Estimated by a model fitted to DFT

| crystal | symmetry | system | functional | remark | result |
|---|---|---|---|---|---|
| rutile SnO2 | P42/mnm | Mn on Sn's site next to Te on O's site | ML-predicted HSE06 | shallow levels aren't counted | thermodynamic +3/+2 level above the valence band 0.95 eV |
| HfZrO4 | Pc | vacant O site with B substituting for Zr as its nearest neighbour, an ordered alloy | ML-estimated HSE06 | shallow levels aren't counted | energy of the +2/+1 transition above the valence band top 0.83 eV |
| cubic diamond (C) | - | S on C's site next to interstitial N | ML-estimated HSE06 | - | complex binding energy with E_F at the valence band's top -0.37 eV |
| ZrSiO4 | I41/amd | vacancy-mediated As diffusion, zircon-type, on O's site, paired with a vacancy of O, charge -1 | ML-predicted HSE06 | - | energy barrier for diffusion (excluding formation) 4.02 eV |
| bixbyite In2O3 | - | Y_In-Cu_i complex | surrogate HSE06 | - | neutral complex dissociation energy 0.15 eV |
| wurtzite AlN | - | C substituting for Al and one Co atom in an interstitial position side by side | surrogate HSE06 | - | association energy for C_Al(0) + Co_i(+1) → C_Al–Co_i(+1) 1.9 eV |
| wurtzite GaN | P63mc | Ca on Ga's site next to interstitial N | ML-predicted HSE06 | shallow levels aren't counted | transition level above valence band (+1/0) 0.96 eV |
| β-SiC | - | Al on Si's site next to Au on C's site | estimated HSE06 | shallow levels aren't counted | -1/-2 ionization level above the VBM 2 eV |
| beta-Ga2O3 | C2/m | Al substituting for Ga paired with substitutional La on the Ga sublattice | ML-HSE06 | - | binding energy (positive if they attract) (between neutral defects) 0.06 eV |
| MoS2 | P63/mmc | Ni interstitial in the +2 charge state, bulk 2H | ML-HSE06 | - | migration barrier 1.09 eV |
| 2H-WS2 | - | Ti_W substitutional defect next to a vacancy on the S sublattice | ML-estimated HSE06 | - | energy lowering upon pairing, Ti_W(-1) + v_S(0) → Ti_W–v_S(-1) 0.34 eV |
| bixbyite Y2O3 | - | complex of the Cl_i defect and a single Ge atom replacing Y at nearest-neighbour separation | surrogate HSE06 | shallow levels aren't counted | transition level for 0/-2 relative to the VBM 3.94 eV |